ML-r2SCAN+rVV10 with HSE06 band edges predicts that AgGaTe$_2$(110) covered by SnO$_2$(100) has a valence band lineup (SnO$_2$ measured from AgGaTe$_2$) of -3.05 eV. ML-r2SCAN+rVV10 with HSE06 band edges predicts that I-43d Bi4Si3O12(110) on P-3m1 CaCd2Sb2(10-11) has a valence band lineup (Bi$_4$Si$_3$O$_{12}$ measured from CaCd$_2$Sb$_2$) of -3.29 eV. ML-r2SCAN+rVV10 with HSE06 band edges gives C2/c Y2MoO6(100) on I-42m Ag2ZnSnS4(001) a valence band lineup (Y$_2$MoO$_6$ measured from Ag$_2$ZnSnS$_4$) of -1.57 eV. ML-r2SCAN+rVV10 with HSE06 band edges predicts that CaSe(100) covered by TeO$_2$(101), coincidence cell 2 has a valence band lineup (TeO$_2$ measured from CaSe) of -1.96 eV. ML-r2SCAN+rVV10 with HSE06 band edges gives I41/amd TiO2(112) on Fd-3m ZnAl2O4(100) a valence band lineup (TiO$_2$ measured from ZnAl$_2$O$_4$) of 0.45 eV. ML-r2SCAN+rVV10 with HSE06 band edges gives P-3m1 Ac2O3(0001) on R-3m Bi2Se3(0001) a valence band lineup (Ac$_2$O$_3$ measured from Bi$_2$Se$_3$) of -0.31 eV. ML-r2SCAN+rVV10 with HSE06 band edges gives RbSmSe$_2$(0001) covered by LiBr(100) (remark: 4f levels left out) a valence band lineup (LiBr measured from RbSmSe$_2$) of -4.92 eV. ML-r2SCAN+rVV10 with HSE06 band edges gives HgCdTe$_2$(100) [zincblende (110)] covered by PdSe(001) a valence band lineup (PdSe measured from HgCdTe$_2$) of -0.24 eV. ML-r2SCAN+rVV10 with HSE06 band edges gives I-42d CuAlS2(110) on Fm-3m SnTe(111) a valence band lineup (CuAlS$_2$ measured from SnTe) of -1.45 eV. ML-r2SCAN+rVV10 with HSE06 band edges gives BaSnO$_3$(110) covered by KMgH$_3$(110) a valence band lineup (KMgH$_3$ measured from BaSnO$_3$) of 1.12 eV. ML-r2SCAN+rVV10 with HSE06 band edges predicts that SnSb$_2$Te$_4$(0001) covered by TlInSe$_2$(110) has a valence band lineup (TlInSe$_2$ measured from SnSb$_2$Te$_4$) of 0.06 eV. ML-r2SCAN+rVV10 with HSE06 band edges predicts that Y$_6$WO$_{12}$(01$\bar{1}$2) covered by ScNiBi(110), coincidence cell 2 has a valence band lineup (ScNiBi measured from Y$_6$WO$_{12}$) of 3.92 eV. ML-r2SCAN+rVV10 with HSE06 band edges predicts that P-3m1 CaO2H2(0001) on P63/mmc MoSe2(0001) has a valence band lineup (CaO$_2$H$_2$ measured from MoSe$_2$) of -0.83 eV. ML-r2SCAN+rVV10 with HSE06 band edges gives PbS(110) covered by BeS(110) a valence band lineup (BeS measured from PbS) of -1.53 eV. ML-r2SCAN+rVV10 with HSE06 band edges gives I41/amd ThCl4(001) on Fm-3m BaF2(111) a valence band lineup (ThCl$_4$ measured from BaF$_2$) of 1.83 eV. ML-r2SCAN+rVV10 with HSE06 band edges gives AlAs(110) covered by AlInN$_2$(100) [wurtzite (11-20)] a valence band lineup (AlInN$_2$ measured from AlAs) of -0.95 eV.